Estimated by a model fitted to DFT

When I4/mmm Tb2O2Te(101) on I4/mmm Sr4As2O(101) is calculated with surrogate r2SCAN+rVV10, the work of separation is 0.95 J/m².
When an orthorhombic AuSn4(110)/cubic BaSnO3(100) stack is calculated with surrogate r2SCAN+rVV10 (remark: this method failed a lab check: work of separation), the work of separation is 1.18 J/m².
We ran surrogate r2SCAN+rVV10 on F-43m CdS(110) on Cmcm Sr3Sn2O7(100) and found that its work of separation is 0.61 J/m².
When a fcc Pd(110)/hexagonal BeO(10-10) stack is calculated with surrogate r2SCAN+rVV10 (remark: this method failed a lab check: work of separation), the work of separation is 1.08 J/m².
We ran surrogate r2SCAN+rVV10 on a cubic InSb(111)A/trigonal SrMg2Sb2(0001) stack and found that its work of separation is 0.86 J/m².
When a tetragonal TaP(001)/tetragonal CuAu(110) stack is calculated with surrogate r2SCAN+rVV10, the work of separation is 3.95 J/m².
When a cubic ScPtSb(110)/orthorhombic GeSe(001) stack is calculated with surrogate r2SCAN+rVV10, the work of separation is 1.01 J/m².
We ran surrogate r2SCAN+rVV10 on Ag(111) on MgF2(101) (rutile structure) (remark: this method failed a lab check: a work of adhesion's change between two substrates) and found that its work of separation is 0.42 J/m².